Estimated by a model fitted to DFT

Task: estimate the estimated r2SCAN+rVV10 result for NdZn (110) [Pm-3m]/LuRh2 (110) [Fd-3m].
Answer: work of separation 3.44 J/m²

Q: What does estimated r2SCAN+rVV10 give for Ni2Ge (100) [Pnma]/Li3N (10-10) [P6/mmm] (remark: this method failed a lab check: work of separation)?
A: The work of separation is 1.71 J/m².

Q: What does estimated r2SCAN+rVV10 give for MnPd (001) [P4/mmm]/Cr5B3 (001) [I4/mcm]?
A: The work of separation is 5.82 J/m².

Task: estimate the estimated r2SCAN+rVV10 result for Al2O3 (0001) [R-3c]/CdBr2 (0001) [P6_3mc].
Answer: work of separation 0.34 J/m²

Task: estimate the estimated r2SCAN+rVV10 result for R3c BiAlO3(11-20) on R-3 ZnPtF6(01-12).
Answer: work of separation 1.51 J/m²

Q: What does estimated r2SCAN+rVV10 give for TiB2 (10-12) [P6/mmm]/Ta (100) [Im-3m]?
A: The work of separation is 4.53 J/m².

Task: estimate the estimated r2SCAN+rVV10 result for TiRe (110) [Pm-3m]/CaMg2As2 (0001) [P-3m1] (remark: this method failed a lab check: work of separation).
Answer: work of separation 1.79 J/m²

Task: estimate the estimated r2SCAN+rVV10 result for TaN (11-20) [P-6m2]/Ta2O5 (100) [C2/c] (remark: this method failed a lab check: work of separation).
Answer: work of separation 2.93 J/m²

Task: estimate the estimated r2SCAN+rVV10 result for ScB2 (0001) [P6/mmm]/ScAl3 (110) [Pm-3m].
Answer: work of separation 4.16 J/m²

Task: estimate the estimated r2SCAN+rVV10 result for VRh3 (100) [Pm-3m]/PrCd (100) [Pm-3m].
Answer: work of separation 4.1 J/m²

Q: What does estimated r2SCAN+rVV10 give for CuZn(110) on PbWO4(101) (scheelite structure) (remark: this method failed a lab check: a work of adhesion's change between two substrates)?
A: The work of separation is 0.54 J/m².

Q: What does estimated r2SCAN+rVV10 give for RuB2 (110) with a Ga (010) overlayer (remark: this method has passed no lab check, and failed one on pairs that react)?
A: The work of separation is 2.44 J/m².